# Learned estimates of DFT results for known or invented materials

Q: What does ML-r2SCAN+U give for monoclinic SrBiZrO₄ [No. 9]?
A: The D_calc is 6.69 g/cm^3.